Q: What does ML-DFT (PBEsol) give for CaYLuMn2C3 (R-3, No. 148)?
A: The formation energy from the elements is -0.25 eV atom⁻¹.

Q: What does an ML model of the study of adsorption in HSE06 (starting from r2SCAN's structures) give for the (105) facet of Mg4CoO5 (Immm, No. 71)?
A: The adsorption energy E_ads of CO calculated with the HSE06 hybrid functional is -0.30 eV.